Surrogate-model predictions

Im-3m Nb(111) on P212121 BeO2H2(101) by surrogate r2SCAN+rVV10 (remark: this method failed a lab check: work of separation) → interface separation energy 1.26 J/m²
hexagonal CdS(11-20) with a matlockite-type BaHCl(001) overlayer by surrogate r2SCAN+rVV10 → interface separation energy 0.3 J/m²